{"formula": "SnCrLiS3", "sg": "P21/m", "xc": "ML-r²SCAN+rVV10", "E_coh per atom [eV per atom]": 3.96}
{"formula": "CrMn4Y3", "sg": "P4/mmm", "xc": "ML-r2SCAN", "E_coh per atom [eV per atom]": 3.63}
{"formula": "NiMnBaAs2", "sg": "I-4m2", "xc": "ML-r2SCAN", "E_coh per atom [eV per atom]": 3.96}
{"formula": "LaYPd2C2", "sg": "P42/mcm", "xc": "ML-r2SCAN", "E_coh per atom [eV per atom]": 5.77}
{"formula": "Ag2AuBr6", "sg": "P-1", "xc": "ML-r2SCAN", "E_coh per atom [eV per atom]": 2.20}
{"formula": "Ag2K6TeS3", "sg": "R-3c", "xc": "ML-r²SCAN+rVV10", "E_coh per atom [eV per atom]": 2.96}
{"formula": "Mg14GaAg", "sg": "Amm2", "xc": "ML-r2SCAN", "E_coh per atom [eV per atom]": 1.86}
{"formula": "Co6Al10Nb4Ti9", "sg": "I4/mmm", "xc": "ML-r2SCAN", "E_coh per atom [eV per atom]": 4.96}
{"formula": "NbTi2B6", "sg": "P6/mmm", "xc": "ML-r2SCAN", "E_coh per atom [eV per atom]": 6.89}
{"formula": "Hf2MnB3C3Bi", "sg": "P-6", "xc": "ML-r2SCAN", "E_coh per atom [eV per atom]": 6.45}
{"formula": "BiGaAs2", "sg": "Pnma", "xc": "ML-r²SCAN+rVV10", "E_coh per atom [eV per atom]": 3.06}
{"formula": "Cd2KCs2Br7", "sg": "I4/mmm", "xc": "ML-r²SCAN+rVV10", "E_coh per atom [eV per atom]": 2.79}
{"formula": "Se12H30Cr2O14", "sg": "P-1", "xc": "ML-r²SCAN+rVV10", "E_coh per atom [eV per atom]": 3.45}
{"formula": "Fe3CoN4", "sg": "P-43m", "xc": "ML-r2SCAN", "E_coh per atom [eV per atom]": 4.72}
{"formula": "Ni2Co3Sc", "sg": "C2/m", "xc": "ML-r2SCAN", "E_coh per atom [eV per atom]": 4.74}
{"formula": "Mn6BiN2", "sg": "C2/m", "xc": "ML-r²SCAN+rVV10", "E_coh per atom [eV per atom]": 3.95}
{"formula": "C23H27BrO4", "sg": "P1", "xc": "ML-r²SCAN+rVV10", "E_coh per atom [eV per atom]": 4.80}
{"formula": "YPdIn", "sg": "P-62m", "xc": "ML-r2SCAN", "E_coh per atom [eV per atom]": 4.44}
{"formula": "IrCa5P4", "sg": "P1", "xc": "ML-r2SCAN", "E_coh per atom [eV per atom]": 4.26}
{"formula": "AlZnY3S7", "sg": "P63", "xc": "ML-r2SCAN", "E_coh per atom [eV per atom]": 5.10}
{"formula": "Mo2TaSb3", "sg": "P3m1", "xc": "ML-r2SCAN", "E_coh per atom [eV per atom]": 4.52}
{"formula": "Os2Fe4Y3Si6", "sg": "I4/mmm", "xc": "ML-r2SCAN", "E_coh per atom [eV per atom]": 5.67}
{"formula": "MgAsO2N", "sg": "Cm", "xc": "ML-r2SCAN", "E_coh per atom [eV per atom]": 4.48}
{"formula": "SiO(TeO3)", "sg": "I-4", "xc": "ML-r²SCAN+rVV10", "E_coh per atom [eV per atom]": 5.03}